Q: What does ML-DFT-HSE06 give for the (102) surface of ZnBeS2 (space group I-42d) (from the bulk band edges)?
A: The ionization energy is 6.93 eV.

Task: estimate the ML-r²SCAN with HSE06's shift result for amorphous 78.8SiO$_{2}$-12.1P$_{2}$O$_{5}$-9.1B$_{2}$O$_{3}$ (mol%) (remark: a learned potential made the glass; this method failed a lab check).
Answer: predicted Tauc gap 7.88 eV

Task: estimate the ML-DFT-HSE06 result for O$_{6}$Rh$_{3}$Ru (space group No. 146).
Answer: predicted band gap 1.73 eV

Q: What does ML-r²SCAN+rVV10 with HSE06 band edges give for monolayer SnSe/Sn(101) (remark: this method failed a lab check)?
A: The electron barrier is 0.74 eV.

Task: estimate the ML-DFT-r2SCAN result for the (112) facet of CoMo (space group No. 67).
Answer: work function 4.58 eV

Q: What does ML-r²SCAN with HSE06 band edges give for Cu vacancy in CuBS2 (space group Pna21) (remark: further charges may be stable)?
A: The transition level above valence band (0/-1) is 0.14 eV.

Q: What does ML-DFT-r2SCAN give for the (112) facet of Ca$_{7}$Cs$_{3}$Sc$_{8}$Se$_{9}$ (space group No. 8)?
A: The surface energy is 0.40 J/m2.

Task: estimate the ML-r²SCAN+rVV10 result for C8H8Cu3I3N6S (space group P-1).
Answer: formation energy -0.01 eV/atom